Estimates, from a fitted model

# ML-estimated energy of formation [eV per atom]; ML-estimated bulk modulus B [gigapascals]; ML-estimated highest phonon frequency [cm-1]; ML-estimated Debye temperature [K]
Gd3CrGe2O10 | -3.0, 160, 810, 449
Ni2CrGe | -0.24, 170, 231, 269
Ru6O2Br4 | -0.32, 47, 622, 189
ZrCaTe3 | -1.3, 37, 226, 198
NiO2 | -0.77, 75, 653, 472
Al3S | -0.44, 72, 399, 455
Sr2Nd3As3O14 | -2.9, 100, 860, 397
Eu2CaNiO5 | -2.9, 140, 631, 389
GdSCl | -2.5, 61, 315, 252
Ta4Br2O5 | -2.3, 77, 684, 260
HfGa0.25H1.71 | -0.50, 130, 1320, 346
F2LuO8Ta3 | -3.3, 150, 950, 384
SbP | -0.04, 42, 307, 253
Zn2Cu2H2Se4O15 | -1.0, 47, 1549, 327
Pb0.16Fe0.84I2 | -0.41, 17, 216, 125
Cs2GeH6 | -0.19, 10, 1838, 169
Fe1.44Ga0.56O3 | -1.8, 210, 710, 581
K2OsSiCl5 | -1.5, 18, 526, 176
Li0.3Nd0.7 | -0.04, 26, 205, 167
RbTlBr4 | -1.1, 11, 203, 104
BaH4I2O2 (space group C2/c) | -1.4, 20, 2471, 175
Y2ZrNbC3 | -0.75, 140, 691, 487
Cs3Tl2I9 | -1.0, 10, 142, 91.4
TaGa2 | -0.21, 130, 273, 328
Ce2Ta3Al2Sb3O19 | -2.8, 130, 907, 423
Hg5Sr2 | -0.46, 37, 130, 145
La3MnSbS7 (space group P63) | -1.8, 57, 374, 258
V2Zn2Te7 | -0.37, 34, 276, 172
Ta2Sb | -0.19, 130, 222, 237
CGeO4 | -1.7, 32, 1506, 370
Nd2Bi2P | -1.1, 62, 256, 179
La3Ge22 | -0.24, 73, 245, 303